Rough figures, taken from calculations and perturbed at random.

As for a WSTe/MoSe2 van der Waals heterostructure, the conduction band step from MoSe2 to WSTe with approximate r²SCAN+rVV10 with HSE06 band edges comes out at 0.7 eV.
Our approximate r²SCAN+rVV10 with HSE06 band edges estimate of the conduction band step from HfSe2 to PtSTe for a PtSTe/HfSe2 van der Waals heterostructure is about 0.86 eV.
We report the approximate r²SCAN+rVV10 with HSE06 band edges conduction band step from WTe2 to ZrSeS for a ZrSeS/WTe2 van der Waals heterostructure (remark: unreliable, as it has next to no gap) as about -1.2 eV.
The conduction band step from HfSe2 to Mo0.5W0.5S2 for a W0.5Mo0.5S2/HfSe2 van der Waals heterostructure, according to approximate r²SCAN+rVV10 with HSE06 band edges, is about 0.39 eV.
For reference, the approximate r²SCAN+rVV10 with HSE06 band edges conduction band step from PtSTe to Mo0.25W0.75Se2 for Mo0.25W0.75Se2 on PtSTe is 0.19 eV.
